Estimated by a model fitted to DFT

1. tetragonal molybdenum dioxide (101)/rhombohedral lithium cobalt oxide (0001): estimated r2SCAN+rVV10 (remark: this method failed a lab check: work of separation) work of separation 1.17 J/m²
2. monoclinic arsenic telluride (100)/tetragonal barium orthostannate (001): estimated r2SCAN+rVV10 work of separation 0.25 J/m²
3. rhombohedral Bi4Se3(0001)/hexagonal tantalum diboride (10-11): estimated r2SCAN+rVV10 work of separation 0.76 J/m²
4. L10 NbIr(100)/tetragonal palladium(II) selenide (001): estimated r2SCAN+rVV10 (remark: this method failed a lab check: work of separation) work of separation 3.79 J/m²
5. hcp osmium(10-11)/cubic magnesium stannide (111): estimated r2SCAN+rVV10 (remark: this method failed a lab check: work of separation) work of separation 2.49 J/m²
6. cubic argon(110)/tetragonal copper zinc germanium sulfide (001): estimated r2SCAN+rVV10 work of separation 0.15 J/m²
7. Heusler Co2FeSi(110)/rhombohedral IGZO(11-20): estimated r2SCAN+rVV10 (remark: this method failed a lab check: work of separation) work of separation 2.05 J/m²
8. film of rhodium(001) on Hf-ended strontium hafnate (010): estimated r2SCAN+rVV10 (remark: this method failed a lab check: a work of adhesion's change between two substrates) work of separation 1.73 J/m²
9. orthorhombic titanium digermanide (001)/tetragonal tantalum dioxide (101): estimated r2SCAN+rVV10 work of separation 2.2 J/m²
10. tetragonal Ga2AsP(112) [zincblende (110)]/trigonal gallium phosphate (10-12): estimated r2SCAN+rVV10 work of separation 0.64 J/m²
11. P-31c Ti6O(0001) on P-3m1 ZrSe2(0001): estimated r2SCAN+rVV10 (remark: this method failed a lab check: work of separation) work of separation 2.29 J/m²
12. β′-NbRu(110)/orthorhombic copper germanium telluride (121): estimated r2SCAN+rVV10 work of separation 2.71 J/m²